## Ca₂Hf₃O₈ in C2/m, monoclinic
ML-r2SCAN results
total (electronic + ionic) dielectric constant: 14.8

## MgGa6Al5Sb3O24 in Cm
ML-r2SCAN results
total (electronic + ionic) dielectric constant: 12.9

## YVO4 in R-3m
ML-r2SCAN results
total (electronic + ionic) dielectric constant: 12.7

## Na₃P₄H₃ in Cmc2₁, orthorhombic
ML-HSEsol results
total (electronic + ionic) dielectric constant: 8.5

## BaSb₂Te₄ in Cmc2₁, orthorhombic
ML-r2SCAN results
total (electronic + ionic) dielectric constant: 72

## Tl₄HgI₆ in P4/mnc, tetragonal
ML-r2SCAN+rVV10 and HSE06 results
total (electronic + ionic) dielectric constant: 22.4

## MgVO3 in Cmcm
ML-r2SCAN, with HSE06's ε∞ results
total (electronic + ionic) dielectric constant: 5.79

## K₃Ca₃Al₃GaAs₃O₁₈ in Cc, monoclinic
ML-r2SCAN and HSE06 results
total (electronic + ionic) dielectric constant: 8.5

## Gd₃LaO₆ in R3̄, rhombohedral
ML-r2SCAN and HSE06 results
total (electronic + ionic) dielectric constant: 14.8

## HoNiSb in F-43m
ML-r2SCAN results
total (electronic + ionic) dielectric constant: 19.8

## RbKTiS₃ in C2/c, monoclinic
ML-r2SCAN results
total (electronic + ionic) dielectric constant: 11.2

## CaLaFeZrO6 in Pc
ML-r2SCAN+U, with HSE06's ε∞ results
total (electronic + ionic) dielectric constant: 32.3

## Pr₂Fe₂O₃Se₂ in I4/mmm, tetragonal
ML-r2SCAN and HSE06 results
total (electronic + ionic) dielectric constant: 21.7

## Ba₂MgB₃Ti₃O₉N₃ in R3, rhombohedral
ML-HSE06 results
total (electronic + ionic) dielectric constant: 17.0

## SrSi₄O₉ in Ima2, orthorhombic
ML-r2SCAN+U and r2SCAN+U+rVV10 results
total (electronic + ionic) dielectric constant: 7.1

## NaMg4Mn3AsO12 in Cc
ML-r2SCAN+U and HSE06 results
total (electronic + ionic) dielectric constant: 10.5

## Ca₇La₂B₁₄Te₇O₄₅ in P3̄m1, trigonal
ML-r2SCAN results
total (electronic + ionic) dielectric constant: 12.8

## Mg3SnRuWO9 in Cm
ML-r2SCAN+U and HSE06 results
total (electronic + ionic) dielectric constant: 16.3

## Hf2Ti3Se2S5O3 in P213
ML-r2SCAN results
total (electronic + ionic) dielectric constant: 28.5

## Ca₂PI in R3̄m, rhombohedral
ML-r2SCAN and r2SCAN+rVV10 results
total (electronic + ionic) dielectric constant: 11.3

## CaHf2Mn3Ge2O12 in P63
ML-r2SCAN results
total (electronic + ionic) dielectric constant: 17.1

## Sr₄CaTe₅ in I4/m, tetragonal
ML-r2SCAN and r2SCAN+rVV10 results
total (electronic + ionic) dielectric constant: 10.7

## Ba3PbMn2O8 in Fmm2
ML-r2SCAN+U and HSE06 results
total (electronic + ionic) dielectric constant: 25.2

## Ac₂Zr₂O₇ in Fd3̄m, cubic
ML-r2SCAN results
total (electronic + ionic) dielectric constant: 32.3

## Ba₅CaSe₆ in C2/m, monoclinic
ML-r2SCAN and r2SCAN+rVV10 results
total (electronic + ionic) dielectric constant: 12.8

## AuTaS₃ in Pnma, orthorhombic
ML-r2SCAN results
total (electronic + ionic) dielectric constant: 18.7

## Ca₃TeSe₂ in Cmce, orthorhombic
ML-r2SCAN and r2SCAN+rVV10 results
total (electronic + ionic) dielectric constant: 11.7

## Ta3Sn2Bi3O14 in R-3m
ML-r2SCAN results
total (electronic + ionic) dielectric constant: 147

## STe₂ in C2, monoclinic
ML-r2SCAN and r2SCAN+rVV10 results
total (electronic + ionic) dielectric constant: 26.5

## CuZrSbO₅ in P2₁/c, monoclinic
ML-r2SCAN+U and HSE06 results
total (electronic + ionic) dielectric constant: 14.1

## NpWO6 in P4/nmm
ML-PBE0 results
total (electronic + ionic) dielectric constant: 11.8

## Ce₇PtSn₈O₂₄ in P4mm, tetragonal
ML-r2SCANh results
total (electronic + ionic) dielectric constant: 27.1